Approximate values from a learned model for possibly hypothetical materials (not simulated directly).

Calculations on Ga3Ni2Mg (Cmcm, no. 63) with ML-HSE06 hybrid DFT yield an estimated band-gap energy of 0.0 eV.

With ML-HSE06+SOC, we obtain for the interface of InGaP (In content 12.5%) with InAlP (In content 62.5%), (001) orientation, at the in-plane lattice constant of In0.4375Ga0.5625P (remark: this method failed a lab check) a hole barrier from In0.125Ga0.875P into In0.625Al0.375P of 0.2 eV.

Calculations on the (100) face of Cu3Mg3Sb4O16 (C2, no. 5) with ML-r2SCAN meta-GGA yield a surface energy of 1.1 J/m².

With ML-r²SCAN with HSE06 band edges, we obtain for antisite As on the Ga sublattice in Ga2AsP (P-4m2, no. 115) (in the growth limit that most favours this defect) (remark: further charges may be stable) a formation energy with the Fermi level at midgap of 1.7 eV.

With ML-r²SCAN+rVV10, we obtain for P-3m1 La2O2S(01-11)/P-3m1 MgI2(0001) (remark: this method failed a lab check) a separation work of 0.3 J/m².

With ML-HSE06+SOC, we obtain for the interface of AlGaAs (Al content 6.25%) with SiGe (Ge content 62.5%), (001) orientation, at the in-plane lattice constant of Si0.34375Ge0.65625 (remark: this method failed a lab check) an electron barrier from Al0.0625Ga0.9375As into Si0.375Ge0.625 of -0.1 eV.

With ML-r2SCAN meta-GGA, we obtain for Zn3BaS4 (I-42m, no. 121) (remark: without LO-TO splitting) a highest phonon wavenumber at q = 0 (without LO–TO splitting) of 332 cm-1.

With ML-r2SCAN meta-GGA, we obtain for AgOCN (Pnnm, no. 58) an ion-clamped dielectric constant of 3.2.

Calculations on amorphous SiGaOx (Si:Ga = 96:4) with ML-r²SCAN with HSE06's shift (remark: a learned potential made the glass; this method failed a lab check) yield an estimated E_Tauc of 7.2 eV.

Calculations on P6/mmm MgB2(10-10) on a Fm-3m MgO(100) substrate, lattice match 2 with ML-r²SCAN+rVV10 with HSE06 band edges (remark: this method failed a lab check) yield an n-type barrier height of 2.9 eV.

With ML-r2SCAN meta-GGA, we obtain for Nb3MgKCl10 (P-1, no. 2) a conduction-band effective mass of 19 m0.

Calculations on the O-terminated diamond(001)–Mg2Cu interface with ML-r²SCAN with HSE06 band edges (remark: this method failed a lab check) yield an n-type barrier height of 4.0 eV.

With ML-r²SCAN and r²SCAN+rVV10, we obtain for RbNa2(OH)3 (P21/m) an ion-clamped dielectric constant of 2.4.

Calculations on Li and Te on each other's sites in LiHoTe2 (R-3m) (charge: 0) with ML-r2SCAN meta-GGA yield a close anti-site pair energy of 4.2 eV.

With ML-r²SCAN+rVV10 with HSE06 band edges, we obtain for I-42d CuGaSe2(110) with a P4_12_12 SiO2(100) overlayer a hole barrier from SiO2 into CuGaSe2 of -3.3 eV.

Calculations on LiScSi2Te2Cl4 (P4/nmm) with ML-r²SCAN+rVV10 yield an effective mass of a hole (m*_h) of 0.25 m0.